Predictions of a model fitted to DFT for known or invented materials (not calculations):

Calculations on the Sr-ended SrSnO3(010)–Pb(111) interface with ML-r2SCAN+rVV10 with HSE06 band edges yield a ΦBn of 0.58 eV.